Properties predicted by machine learning for possibly hypothetical materials (not simulated directly).

[ML-r²SCAN with HSE06 band edges] B [Pnnm], interstitial H (remark: further charges may be stable): acceptor ionization energy (0/-) = 2.26 eV